PdS$_2$ monolayer supported on Pt$_3$Sn (111)
functional: ML-r2SCAN+rVV10
unrelaxed work of separation: 1.1 J/m²

monolayer Bi2Se3 on Fe(110)
functional: ML-r2SCAN+rVV10
unrelaxed work of separation: 3.6 J/m²

MoSi$_2$N$_4$ monolayer supported on Co (0001)
functional: ML-r2SCAN+rVV10
unrelaxed work of separation: 0.5 J/m²

monolayer arsenene on Au(110)
functional: ML-r2SCAN+rVV10
unrelaxed work of separation: 1.0 J/m²

HfSe$_2$ monolayer supported on NbSe$_2$
functional: ML-r2SCAN+rVV10
unrelaxed work of separation: 0.3 J/m²

MoS$_2$ monolayer supported on IrTe$_2$
functional: ML-r2SCAN+rVV10
unrelaxed work of separation: 0.3 J/m²

monolayer SnSe on As(01-12)
functional: ML-r2SCAN+rVV10
unrelaxed work of separation: 0.4 J/m²

monolayer BiOBr on NbSe2
functional: ML-r2SCAN+rVV10
unrelaxed work of separation: 0.2 J/m²

monolayer SnSe2 on Pd(100)
functional: ML-r2SCAN+rVV10
unrelaxed work of separation: 2.6 J/m²

GeS monolayer supported on WSi$_2$ (110)
functional: ML-r2SCAN+rVV10
unrelaxed work of separation: 1.6 J/m²

GaTe monolayer supported on TiS$_2$
functional: ML-r2SCAN+rVV10
unrelaxed work of separation: 0.2 J/m²

monolayer BiOI on VN(100)
functional: ML-r2SCAN+rVV10
unrelaxed work of separation: 0.4 J/m²

BiOI monolayer supported on Ag (111)
functional: ML-r2SCAN+rVV10
unrelaxed work of separation: 0.5 J/m²

monolayer MoTe2 on Au(100)
functional: ML-r2SCAN+rVV10
unrelaxed work of separation: 0.9 J/m²

monolayer SnSe on Hf(10-10)
functional: ML-r2SCAN+rVV10
unrelaxed work of separation: 4.1 J/m²

HfSe$_2$ monolayer supported on TiS$_2$
functional: ML-r2SCAN+rVV10
unrelaxed work of separation: 0.2 J/m²

ZrSe$_2$ monolayer supported on TaN (100)
functional: ML-r2SCAN+rVV10
unrelaxed work of separation: 1.7 J/m²

h-BN monolayer supported on Sc (0001)
functional: ML-r2SCAN+rVV10
unrelaxed work of separation: 1.5 J/m²

MoTe$_2$ monolayer supported on Hf (0001)
functional: ML-r2SCAN+rVV10
unrelaxed work of separation: 1.6 J/m²

MoTe$_2$ monolayer supported on Pd (100)
functional: ML-r2SCAN+rVV10
unrelaxed work of separation: 1.7 J/m²

Bi$_2$Te$_3$ monolayer supported on TiN (100)
functional: ML-r2SCAN+rVV10
unrelaxed work of separation: 0.6 J/m²

ZrSe$_3$ monolayer supported on Pt (110)
functional: ML-r2SCAN+rVV10
unrelaxed work of separation: 2.2 J/m²

monolayer arsenene on TaN(110)
functional: ML-r2SCAN+rVV10
unrelaxed work of separation: 3.1 J/m²

PbI$_2$ monolayer supported on PtTe
functional: ML-r2SCAN+rVV10
unrelaxed work of separation: 0.2 J/m²

SnS monolayer supported on NbC (100)
functional: ML-r2SCAN+rVV10
unrelaxed work of separation: 0.8 J/m²

Sb$_2$Te$_3$ monolayer supported on NiSi$_2$ (110)
functional: ML-r2SCAN+rVV10
unrelaxed work of separation: 0.6 J/m²

GaSe monolayer supported on Hf (0001)
functional: ML-r2SCAN+rVV10
unrelaxed work of separation: 4.3 J/m²

monolayer α-In2Se3 (tetrahedral In down) on ZrSiS
functional: ML-r2SCAN+rVV10
unrelaxed work of separation: 0.3 J/m²

MoSe$_2$ monolayer supported on ZrSiTe
functional: ML-r2SCAN+rVV10
unrelaxed work of separation: 0.3 J/m²

SnS monolayer supported on Ir (111)
functional: ML-r2SCAN+rVV10
unrelaxed work of separation: 1.9 J/m²

h-BN monolayer supported on Ga (010)
functional: ML-r2SCAN+rVV10
unrelaxed work of separation: 0.2 J/m²